Surrogate-model predictions

Compound, Functional, Remark, Work of separation [J/m^2]
Fm-3m Pt(111) covered by I4/mmm TiAl3(001), surrogate r2SCAN+rVV10, -, 5.1
Pnma BaCl2(100) covered by P-62m Pd2Si(10-10), surrogate r2SCAN+rVV10, this method failed a lab check: work of separation, 0.6
P6/mmm LaZn5(11-21) on Pm-3m Ni3Si(110), surrogate r2SCAN+rVV10, -, 3.6
Pmmn RuB2(001) covered by P-31m Ta2N(10-10), surrogate r2SCAN+rVV10, -, 4.2